Q: What does ML-r2SCAN+rVV10 with HSE06 band edges give for the MgCu2(110)/Th2N2Te(103) interface (remark: this method failed a lab check)?
A: The electron barrier is 0.86 eV.

Q: What does ML-r2SCAN+rVV10 with HSE06 band edges give for the cubic TaN(100)/BaSnO3(100) interface, fit 3 (remark: this method failed a lab check)?
A: The electron barrier is -0.78 eV.

Q: What does ML-r2SCAN+rVV10 with HSE06 band edges give for Pmn21 WTe2(001) on P3221 SiO2(01-11) (remark: this method failed a lab check)?
A: The electron barrier is 3.30 eV.

Q: What does ML-r2SCAN+rVV10 with HSE06 band edges give for the Na(110)/YScO3(110) interface (remark: this method failed a lab check)?
A: The electron barrier is 2.21 eV.

Q: What does ML-r2SCAN+rVV10 with HSE06 band edges give for Pa-3 CuS2(100) on Fm-3m Be2C(111), fit 2 (remark: this method failed a lab check)?
A: The electron barrier is 1.90 eV.

Task: estimate the ML-r2SCAN+rVV10 with HSE06 band edges result for the Ta2Te3(20-1)/ZnWO4(110) interface (remark: this method failed a lab check).
Answer: electron barrier 0.57 eV

Task: estimate the ML-r2SCAN+rVV10 with HSE06 band edges result for the TiSi2(010) [Cmcm]/PbTe(100) interface (remark: this method failed a lab check).
Answer: electron barrier -0.38 eV

Task: estimate the ML-r2SCAN+rVV10 with HSE06 band edges result for Cmmm BiTi8O7(010) on P-3m1 CaMg2N2(10-11) (remark: this method failed a lab check).
Answer: electron barrier 1.36 eV

Task: estimate the ML-r2SCAN+rVV10 with HSE06 band edges result for the Ag(111)/CdSnAs2(110) interface (remark: this method failed a lab check).
Answer: electron barrier -0.27 eV

Task: estimate the ML-r2SCAN+rVV10 with HSE06 band edges result for the YGe(010)/MnF2(100) interface (remark: this method failed a lab check).
Answer: electron barrier 1.46 eV

Q: What does ML-r2SCAN+rVV10 with HSE06 band edges give for the Sb(0001)/AlGaN2(010) [wurtzite (10-10)] interface (remark: this method failed a lab check)?
A: The electron barrier is 2.04 eV.

Task: estimate the ML-r2SCAN+rVV10 with HSE06 band edges result for the V2GaC(0001)/MnF2(100) interface (remark: this method failed a lab check).
Answer: electron barrier 2.37 eV